* Fm-3m Pb(110) on F-43m ZnSe(110): ML-r2SCAN+rVV10 (remark: this method failed a lab check) interfacial work of separation 0.42 J/m²
* Rb$_2$Ag$_2$ThSe$_4$ in C2/m: ML-HSE06 estimated energy gap 2.02 eV